Estimates, from a fitted model

Columns: ML-estimated Young modulus [gigapascals]; ML-estimated ΔH_f [eV/atom]; ML-estimated Debye temperature θ_D [K]; ML-estimated volume per atom [Å³]
As3Ga: 85 -0.19 280 22
NOs8: 516 0.04 390 13.2
YbAlFe: 100 -0.29 270 18.6
Ti2BS: 270 -1.25 650 13.1
Ca2O0.1Mo0.9N3: 115 -1.12 430 15.3
Ag2S0.97Se0.03: 28.5 -0.11 150 19.1
Ta0.03V0.97C: 456 -0.55 920 9.4
NbV2: 108 -0.09 320 15.3